Neural-network predictions for possibly hypothetical materials

According to ML-r²SCAN, monoclinic La$_2$Ta$_3$Ge$_4$ [P2$_1$/c] has an E$_f$ of -0.6 eV/atom.
At the ML-HSE level, the tellurium vacancy (V$_{Te}$) in triclinic Ge$_{20}$Te$_5$Se$_6$S$_9$ [P-1] (remark: further charges may be stable) shows an E(0/1-) - E$_{VBM}$ of 0.5 eV.
According to ML-r²SCAN, rhombohedral Mg$_2$Zn$_5$Cu$_6$Ni$_5$Ag$_6$ [R3m] has a ħω_p of 5.9 eV.
According to ML-r²SCAN, Ir3Si [I4/mcm] has an estimated band gap of 0.0 eV.
At the ML-r²SCAN level, a-ZrO$_2$ with a crystalline Zr$_3$Hf overlayer (remark: a learned potential made the glass; this method failed a lab check) shows an EWF of 3.6 eV.
At the ML-r²SCAN level, trigonal CaMgGa$_2$Al$_2$ [P-3m1] shows a G-modulus of 28 GPa.
At the ML-HSE level, amorphous silicon lanthanum scandium oxynitride (La/(Si+La+Sc) = 0.27, Sc/(Si+La+Sc) = 0.1, N/(N+O) = 0.16) (remark: a learned potential made the glass) shows an estimated band gap including tail states of 4.7 eV.
At the ML-r²SCAN level, a-Ba$_{0.66}$Bi$_{0.25}$Y$_{0.09}$O$_{1.17}$ (remark: a learned potential made the glass) shows a static k value of 16.
At the ML-HSE06 + spin-orbit coupling level, the InGaAs (37.5% In)/SiSn (3.125% Sn) heterojunction, strained to In$_{0.125}$Ga$_{0.875}$As (110) (remark: this method failed a lab check) shows a valence band discontinuity ΔE$_v$ (positive if higher in In$_{0.375}$Ga$_{0.625}$As) of 0.1 eV.
According to ML-r²SCAN, amorphous SiO2/HfO2 with an oxide layer of 75% Tl and 25% Zr (remark: a learned potential made the glass; this method failed a lab check; the HfO2 is largely crystalline) has a ΔV$_T$ of -0.98 V.
According to ML-r²SCAN+rVV10, a (10-11)-oriented trigonal Sr$_3$Se$_2$S surface [P-3m1] has an E$_{vac}$ − E$_{VBM}$ of 4.7 eV.
At the ML-r²SCAN, quasi-harmonic to first order level, orthorhombic Sc$_2$HfPd$_3$ [Cmmm] shows an average linear CTE at 300 K (r2SCAN) of 12 ppm/K.
According to ML-r²SCAN on a learned potential's paths, tungsten vacancy (V$_{W}$) diffusion in hexagonal wolfram [P6$_3$/mmc] (path: the easiest) has a migration energy barrier of 2.0 eV.
At the ML-r²SCAN level, monoclinic K$_3$TlLa$_2$O$_6$ [C2/m] shows a hole effective mass m$_h$* of 4 m0.
According to ML-r²SCAN, tetragonal RbCsAuH$_2$ [I4mm] has an average electron effective mass of 0.6 m0.
At the ML-r²SCAN level, a (100)-oriented tetragonal Hf$_2$Co$_2$Zn surface [P4/mbm] shows an E$_{surf}$ of 2.1 J/m2.
According to ML-r²SCAN+U, a (001)-oriented tetragonal K$_4$Ba$_3$F$_{10}$ surface [I4/mmm] has an E$_{vac}$ − E$_{VBM}$ of 6.5 eV.
At the ML model of a dielectric-dependent hybrid + spin-orbit coupling level, the Ba$_{0.5}$Sr$_{0.5}$TiO$_3$/YInO$_3$ heterojunction, strained to LaAl$_{0.25}$In$_{0.75}$O$_3$ (001) (remark: this method failed a lab check) shows a conduction band discontinuity ΔE$_c$ (positive if higher in YInO$_3$) of 1.3 eV.
According to ML-r²SCAN+rVV10, P6$_3$/mmc InGaO$_3$(10-12) covered by Fm-3m Cu(111) (remark: this method failed a lab check) has an interfacial work of separation of 1.5 J/m2.
According to ML-RPBE, a (0001)-oriented trigonal Pt$_3$Ge$_2$ surface [P-3m1] has an E$_{ads}$ of CO (RPBE) of -0.7 eV.
According to ML-r²SCAN+U, trigonal Ba$_3$Hf$_2$VO$_8$ [P-3m1] has an estimated band gap of 2.1 eV.
According to ML-RPBE, the (113) surface of OsRh2 [P4/mmm] has an E$_{ads}$ of OH (RPBE) of 0.1 eV.
At the ML-HSE06 + spin-orbit coupling level, the AlSb/AlAsSb (81.25% Sb) heterojunction, strained to InAs (001) (remark: this method failed a lab check) shows a valence band discontinuity ΔE$_v$ (positive if higher in AlSb) of 0.1 eV.
At the ML-r²SCAN with hybrid band edges level, InP covered by a-Si$_{0.6}$Sr$_{0.4}$O$_{0.97}$N$_{0.42}$ (remark: a learned potential made the glass; this method failed a lab check) shows a conduction band discontinuity (Si$_{0.6}$Sr$_{0.4}$O$_{0.97}$N$_{0.42}$ minus InP) of 2.9 eV.